PuSc2Ga4Si3O14 (space group P63mc) / ML-r2SCAN meta-GGA / predicted E_gap: 0.16 eV